Estimates, from a fitted model

# ML-estimated resistivity [microhm-centimetres]; ML-estimated melting point [kelvin]; ML-estimated Debye temperature [kelvins]; ML-estimated atomic volume [Å³/atom]; ML-estimated formation enthalpy [eV atom⁻¹]
Ga0.7In0.3 (Cmce): 18 347 230 21 -0.03
Lu0.95Ho0.05AgGe: 100 1687 290 19.7 -0.63
HoGe2Au: 61 1298 240 19.5 -0.61
Nb3CdS6 (P6322): 210 1583 290 20 -1.1
LaNi10.7Si2.3: 63 1606 410 12.4 -0.42
SrCuSe3: 100 1029 210 24 -1.0
EuIn4Ge3: 76 750 190 24 -0.29
NiSb0.9As0.1S: 45 1138 320 17.2 -0.39
hexagonal BaCa2Sn9 (P6/mmm): 65 954 190 28 -0.49
Ni2RbTe2: 170 1132 150 25 -0.49
Fe3B4: 62 1811 780 7.9 -0.28
orthorhombic EuGe0.2Bi1.8 (Cmcm): 180 1062 140 31 -0.74
LuBiSb: 57 1326 180 28 -0.67
Rh0.06Ni0.94: 7.7 1653 450 11.1 -0.01
NdLiNiSi2: 49 1482 390 16.8 -0.70
Ba2Cd3As7Au9: 100 1071 170 22 -0.34
Zr3Cu4Ge2: 100 1709 370 15.9 -0.55
CaNi2Cu2C: 33 1222 310 13.5 -0.08
Ti2Cu0.9Ag0.1S4: 400 1495 350 18.0 -1.3
orthorhombic Nb2Si (Pmma): 50 2682 480 16.2 -0.61
Re2Hg2O7: 390 1304 290 13.3 -1.3
Sm3InC0.934N0.0075O0.0175: 130 1697 280 25 -0.58
tetragonal In8Co2Se (P4_2/mnm): 130 859 220 22 -0.18
F3Mo10Te30: 180 1057 170 27 -0.33